SrMgIr2Rh2O12 in P-1 was studied in ML-r2SCAN, where its bulk modulus B equals 95 GPa.
Mg3Bi8 in R-3 was studied in ML-r2SCAN+rVV10, where its daylight transmittance of a 10 nm film equals 17.9 %.